# Approximate values from a learned model for possibly hypothetical materials

formula  symmetry  functional  C44 [GPa]
hexagonal C₁₅Dy₁₂Pb₅  P6̄2m, hexagonal  ML-r²SCAN  37.5
CoTiCl4  Cm  ML-r²SCAN+rVV10  10.7
tetragonal Cu₂RhSnSr  I4mm, tetragonal  ML-r²SCAN  31.0
BaFeVP2  I-4m2  ML-r²SCAN  36.3
monoclinic La₃Mg₂Sc₄  C2/m, monoclinic  ML-r²SCAN  25.0
Sc4CuAg4  I4/mmm  ML-r²SCAN  45.9
CaZn3Sn4O12  Im-3  ML-r²SCAN  79.3
cubic InNi₃O₁₂Si₄  Im3̄m, cubic  ML-r²SCAN+U  72.6
tetragonal AlNb₂Pt₂Sb  P4/mmm, tetragonal  ML-r²SCAN  61.7
tetragonal AuGa₂NaSe₄  I4̄2m, tetragonal  ML-r²SCAN  13.1
rhombohedral Ag₆Cl₁₂Ni  R3̄, rhombohedral  ML-r²SCAN+U+rVV10  11.2
tetragonal Al₃Co₂  I4/mmm, tetragonal  ML-r²SCAN  137.3